None of the values below was calculated or measured; each is a machine-learned estimate of what the named method would yield. Some random noise has been added.

Checked the ML-r2SCAN+rVV10 work of separation (relaxed separated slabs minus the joined interface, per unit area, with the impurity on its preferred side) for the Pd(111)/tungsten carbide-type MoC(10-10) interface after the addition of F at an areal density of 7.3 nm^-2 (remark: this method has passed no lab check, and failed one on pairs that react) and got 1.2 J/m².
Note on the Pt(111)/baddeleyite-type HfO2(-111) interface with Zr at a dose of 4.6e14 cm^-2 (remark: not checked against measurements): relaxed work of separation (cost per unit area of detaching the film, with the impurity on the more favourable face) with ML-r2SCAN is 1.44 J/m².
If you need the relaxed work of separation (impurity left on the energetically preferred surface) for a layer of AgMg(110) on a substrate of Mg-ended MgB2(0001) (aluminium diboride structure) with S at a dose of 7.8e14 cm^-2 sandwiched between them (remark: not checked against measurements), ML-r2SCAN gives 1.6 J/m2.
We report the ML-r2SCAN relaxed separation energy per unit area for an interface holding Cr at a dose of 2.2e14 cm^-2 between Sb(0001) and matlockite-type LaOBr(001) (remark: not checked against measurements) as about 0.1 J/m2.
The value we adopt for the ML-r2SCAN relaxed work of separation (impurity left on the energetically preferred surface) of Sn(100) in contact with ZrN(110) (rock salt structure) across an interface containing 6.2 B atoms per square nanometre (remark: not checked against measurements) is 1.38 J/m2.
The value we adopt for the ML-r2SCAN+rVV10 relaxed film-substrate work of separation of Ca(001)/rhenium diboride-type ReB2(11-20) with O at a coverage of 1.38 ML between film and substrate (remark: this method has passed no lab check, and failed one on pairs that react) is 0.7 J/m².
As for the Ag(111)/TaN-ended Ta2N(-12-11) (ε-Fe2N structure) junction incorporating S at an areal density of 2.9 nm^-2 (remark: this method has passed no lab check, and failed one on pairs that react), the relaxed film-substrate work of separation with ML-r2SCAN+rVV10 comes out at 1.4 J/m2.
For an interface holding F impurities at 1.2e15 cm⁻² between In(101) and Ta-ended ε-Fe2N-type Ta2N(0001) (remark: not checked against measurements), ML-r2SCAN gives the work of separation after relaxation as 0.3 J/m².
Estimated relaxed work of adhesion for Pd(111) deposited over 1/3 ML of Cl on ZrO2(001) (tetragonal zirconia structure) (remark: this method failed a lab check: a work of adhesion's change between two substrates) (ML-r2SCAN+rVV10): about 0.26 J/m2.
ML-r2SCAN relaxed separation work for Ta(110)/ZrN(001) (rock salt structure) with 10.5 N atoms per square nanometre between film and substrate (remark: not checked against measurements): 1.9 J/m².
